Estimated by a model fitted to DFT

With ML-predicted r²SCAN+rVV10, we obtain for Ta2Si(101) (CuAl2 type) with an Y(0001) overlayer (remark: this method has passed no lab check, and failed one on pairs that react) a separation work of 3.3 J/m².

With ML-predicted r²SCAN+rVV10, we obtain for tetragonal PdHg(110)/rhombohedral Al2O3(01-12) (remark: this method failed a lab check: work of separation) an ideal work of separation (W_sep) of 0.7 J/m².

Calculations on cubic HfIr3(110)/trigonal CaIr2P2(10-10) with ML-predicted r²SCAN+rVV10 (remark: this method failed a lab check: work of separation) yield an ideal work of separation (W_sep) of 3.3 J/m².

Calculations on cubic VN(100)/tetragonal SmSF(001) with ML-predicted r²SCAN+rVV10 (remark: this method failed a lab check: work of separation) yield an ideal work of separation (W_sep) of 0.9 J/m².

With ML-predicted r²SCAN+rVV10, we obtain for cubic PtIn2(111)/hexagonal BN(0001) (remark: this method failed a lab check: work of separation) an ideal work of separation (W_sep) of 0.4 J/m².

Calculations on cubic Ag(111)/tetragonal SnF4(001) with ML-predicted r²SCAN+rVV10 (remark: this method failed a lab check: work of separation) yield an ideal work of separation (W_sep) of 0.4 J/m².

Calculations on P63/mmc AlTi4N3(0001) on P-3m1 PtTe2(0001) with ML-predicted r²SCAN+rVV10 yield an ideal work of separation (W_sep) of 2.4 J/m².

Calculations on Nb(110) on CaCO3(10−14) (calcite structure) with ML-predicted r²SCAN+rVV10 (remark: this method failed a lab check: a work of adhesion's change between two substrates) yield a separation work of 0.9 J/m².

With ML-predicted r²SCAN+rVV10, we obtain for cubic TiNiSn(100)/cubic KZnF3(110) an ideal work of separation (W_sep) of 1 J/m².

Calculations on orthorhombic HfSi(210)/cubic YB12(100) with ML-predicted r²SCAN+rVV10 yield an ideal work of separation (W_sep) of 3.4 J/m².

With ML-predicted r²SCAN+rVV10, we obtain for hexagonal Lu(0001)/orthorhombic Co2Si(101) an ideal work of separation (W_sep) of 4.3 J/m².

With ML-predicted r²SCAN+rVV10, we obtain for cubic ScSb(100)/tetragonal MgSb2O6(001) (remark: this method failed a lab check: work of separation) an ideal work of separation (W_sep) of 2.5 J/m².

With ML-predicted r²SCAN+rVV10, we obtain for I4/mcm CuAl2(211) on F-43m GaSb(110) (remark: this method failed a lab check: work of separation) an ideal work of separation (W_sep) of 1.2 J/m².

With ML-predicted r²SCAN+rVV10, we obtain for YSi(010) (CrB type) with a W(110) overlayer (remark: this method has passed no lab check, and failed one on pairs that react) a separation work of 2.7 J/m².

With ML-predicted r²SCAN+rVV10, we obtain for R-3c Al2O3(01-12) on C2/m MgV2O6(001) an ideal work of separation (W_sep) of 1.7 J/m².

With ML-predicted r²SCAN+rVV10, we obtain for Fd-3m YRh2(110) on I-42m V3S(110) an ideal work of separation (W_sep) of 3.5 J/m².

Calculations on rhombohedral CsGeI3(11-20)/cubic Y3Al5O12(110) with ML-predicted r²SCAN+rVV10 yield an ideal work of separation (W_sep) of 0.5 J/m².

With ML-predicted r²SCAN+rVV10, we obtain for hexagonal Tl(10-11)/hexagonal Hf(0001) an ideal work of separation (W_sep) of 2.2 J/m².

Calculations on cubic BaNbO3(100)/cubic SrSe(100) with ML-predicted r²SCAN+rVV10 (remark: this method failed a lab check: work of separation) yield an ideal work of separation (W_sep) of 0.8 J/m².

With ML-predicted r²SCAN+rVV10, we obtain for cubic TbMg(110)/hexagonal Mg(0001) an ideal work of separation (W_sep) of 1.4 J/m².

Calculations on P4/mmm FePt(101) on P213 PtAl(100) with ML-predicted r²SCAN+rVV10 yield an ideal work of separation (W_sep) of 2.8 J/m².

With ML-predicted r²SCAN+rVV10, we obtain for tetragonal TaAs(101)/tetragonal MoSi2(110) an ideal work of separation (W_sep) of 2.8 J/m².

With ML-predicted r²SCAN+rVV10, we obtain for hexagonal TaS2(0001)/cubic K3OI(100) (remark: this method failed a lab check: work of separation) an ideal work of separation (W_sep) of 0.8 J/m².

With ML-predicted r²SCAN+rVV10, we obtain for cubic YB6(110)/tetragonal BaTiO3(100) (remark: this method failed a lab check: work of separation) an ideal work of separation (W_sep) of 2.2 J/m².